Estimates, from a fitted model

compound | ML-estimated modulus of rigidity [GPa]
Rh₆SnY₁₂ is 22.1
Ga₇Ir₃ is 69
ZrGaNi is 78
CuI2 is 8.8
F₂Te is 14.3
Ga₁₄O₃₂Sr₁₁ is 41.2
AgGe is 26.7
Fe₃O₁₂Si₃Y₂ is 60
sulphur difluoride is 5.9
OSe₂Y₂ is 38.1
GeSi₃Sr₄ is 31.6
Nb5GeC2 is 118
Eu7In7Co27 is 42.3
AgCdLaSe₃ is 21.2
Ni₄Sb₄.₄₆Sn₇.₅₄ is 38.8
MnCoO is 58